Estimates from a network trained on simulations for known or invented materials.

We ran ML-r2SCAN+rVV10 on BaCaCl4 in P2/c and found that its energy distance from the lowest conduction band to the next is 0.13 eV.